Surrogate-model predictions

[estimated r2SCAN+rVV10] V5Si3(101) on a ZrRu(100) substrate: ideal work of separation (W_sep) = 4.9 J/m²
[estimated r2SCAN+rVV10] VIr3(111) on a Ti2AlN(0001) substrate: ideal work of separation (W_sep) = 6 J/m²
[estimated r2SCAN+rVV10] V3B4(001) on a tetragonal PbTiO3(210) substrate (remark: this method failed a lab check: work of separation): ideal work of separation (W_sep) = 2.9 J/m²
[estimated r2SCAN+rVV10] PdSb2(100) on a VB2(10-12) substrate: ideal work of separation (W_sep) = 2.4 J/m²
[estimated r2SCAN+rVV10] Ta2C(0001) on a Sr3P2O8(0001) substrate (remark: this method failed a lab check: work of separation): ideal work of separation (W_sep) = 0.4 J/m²
[estimated r2SCAN+rVV10] Au(110) on a TlF(100) substrate (remark: this method failed a lab check: work of separation): ideal work of separation (W_sep) = 0.7 J/m²
[estimated r2SCAN+rVV10] P4/mmm BaNb4O6(001) on P-62m TaN(10-11): ideal work of separation (W_sep) = 1.9 J/m²
[estimated r2SCAN+rVV10] LaCuO3(01-12) on a MgAu(110) substrate: ideal work of separation (W_sep) = 4 J/m²